Au2O3(110) (Fdd2) on top of GeAsSe(001) (Pnna); ML-r²SCAN+rVV10 with HSE06 band edges; valence offset (film less substrate): -0.2 eV